Properties predicted by machine learning for real and hypothetical materials:

Compound; Space group; System; Method; Remark; Result
Ga₃SbO₆F₂; P3̄1c; interstitial O, in the growth regime where the defect forms most readily; ML-r2SCAN with HSE06 band edges; further charges may be stable; formation energy ΔEf with the Fermi level at the center of the bandgap 3.63 eV
magnesium metasilicate; C2/c; substitutional Al on the Si site, in the growth regime where the defect forms most readily; ML-r2SCAN with HSE06 band edges; further charges may be stable; formation energy ΔEf with the Fermi level at the center of the bandgap 0.23 eV
Ruddlesden–Popper SrTb₂Fe₂O₇; -; Cu interstitial defect, in the growth regime where the defect forms most readily; ML-r2SCAN with HSE06 band edges; further charges may be stable; formation energy ΔEf with the Fermi level at the center of the bandgap 2.56 eV
SrSnSb2; I-42d; Sn vacancy, in the growth that favours it most; ML-r2SCAN+rVV10 with HSE06 band edges; further charges may be stable; formation energy ΔEf with the Fermi level at the center of the bandgap 0.89 eV
AlB2P3; Imm2; Au on B's site; an ML model of the study of a defect (r2SCAN, against HSE06's band edges); further charges may be stable; E_form (mid-gap Fermi level, growth conditions favoring the defect) 3.42 eV
AgInGeTe₄; I4̄; substitutional F on the Te site, in the growth regime where the defect forms most readily; ML-r2SCAN+rVV10 with HSE06 band edges; further charges may be stable; formation energy ΔEf with the Fermi level at the center of the bandgap 1.52 eV
Cd₂GeSiP₄; I4̄; substitutional Cr on the Ge site, in the growth regime where the defect forms most readily; ML-r2SCAN with HSE06 band edges; further charges may be stable; formation energy ΔEf with the Fermi level at the center of the bandgap 1.19 eV
KNa₂PO₂S₂; C2; interstitial Na, in the growth regime where the defect forms most readily; ML-r2SCAN with HSE06 band edges; further charges may be stable; formation energy ΔEf with the Fermi level at the center of the bandgap 0.72 eV
Ba₂OTe; P4/nmm; substitutional Cl on the O site, in the growth regime where the defect forms most readily; ML-r2SCAN with HSE06 band edges; further charges may be stable; formation energy ΔEf with the Fermi level at the center of the bandgap -0.14 eV
Bi₂TeIrRhSe; P2₁3; vacancy on the Se sublattice, in the growth regime where the defect forms most readily; ML-r2SCAN with HSE06 band edges; further charges may be stable; formation energy ΔEf with the Fermi level at the center of the bandgap 2.24 eV
Th2H2TeSe2; R-3m; S on Se's site, in the growth that favours it most; ML-r2SCAN+rVV10 with HSE06 band edges; further charges may be stable; formation energy ΔEf with the Fermi level at the center of the bandgap 0.27 eV
MgIn4As4Se; R3m; Se vacancy, in the growth that favours it most; ML-r2SCAN with HSE06 band edges; further charges may be stable; formation energy ΔEf with the Fermi level at the center of the bandgap 1.41 eV
MgAl₃SbO₈; R3̄m; substitutional F on the O site, in the growth regime where the defect forms most readily; ML-r2SCAN with HSE06 band edges; further charges may be stable; formation energy ΔEf with the Fermi level at the center of the bandgap 0.43 eV
ordered MoSe₁.₅S₀.₅; P3m1; substitutional Re on the Mo site, in the growth regime where the defect forms most readily; ML-r2SCAN+rVV10 with HSE06 band edges; further charges may be stable; formation energy ΔEf with the Fermi level at the center of the bandgap 0.49 eV
Ba2TiS4; P21/m; Nb on Ti's site, in the growth that favours it most; ML-r2SCAN+rVV10 with HSE06 band edges; further charges may be stable; formation energy ΔEf with the Fermi level at the center of the bandgap 0.31 eV
ordered In₀.₅Ga₀.₅Sb; P4̄m2; substitutional Zn on the In site; an ML model of the study of a defect (r2SCAN+rVV10, against HSE06's band edges); further charges may be stable; E_form (mid-gap Fermi level, growth conditions favoring the defect) 0.01 eV
YCuTe₂; P3m1; substitutional Tm on the Y site, in the growth regime where the defect forms most readily; ML-r2SCAN+rVV10 with HSE06 band edges; further charges may be stable; formation energy ΔEf with the Fermi level at the center of the bandgap 0.07 eV
beta-NaFeO2-type lithium indium selenide; -; substitutional N on the Se site, in the growth regime where the defect forms most readily; ML-r2SCAN+rVV10 with HSE06 band edges; further charges may be stable; formation energy ΔEf with the Fermi level at the center of the bandgap 2.59 eV
Ba3Er2O6; I4/mmm; Mn on Er's site; an ML model of the study of a defect (r2SCAN, against HSE06's band edges); further charges may be stable; E_form (mid-gap Fermi level, growth conditions favoring the defect) 0.61 eV
PIrSe; P2₁; substitutional Br on the Se site, in the growth regime where the defect forms most readily; ML-r2SCAN with HSE06 band edges; further charges may be stable; formation energy ΔEf with the Fermi level at the center of the bandgap 1.83 eV
As2Se3SO; I4/mmm; interstitial S, in the growth that favours it most; ML-r2SCAN+rVV10 with HSE06 band edges; further charges may be stable; formation energy ΔEf with the Fermi level at the center of the bandgap 0.80 eV
YWN₃; C2/c; substitutional Fe on the W site; an ML model of the study of a defect (r2SCAN, against HSE06's band edges); further charges may be stable; E_form (mid-gap Fermi level, growth conditions favoring the defect) 3.65 eV
ordered CdSe₀.₅S₀.₅; P3m1; substitutional Y on the Cd site, in the growth regime where the defect forms most readily; ML-r2SCAN+rVV10 with HSE06 band edges; further charges may be stable; formation energy ΔEf with the Fermi level at the center of the bandgap 0.32 eV
silver iron sulfide; I4̄2d; vacancy on the Ag sublattice, in the growth regime where the defect forms most readily; ML-r2SCAN+rVV10 with HSE06 band edges; further charges may be stable; formation energy ΔEf with the Fermi level at the center of the bandgap 0.39 eV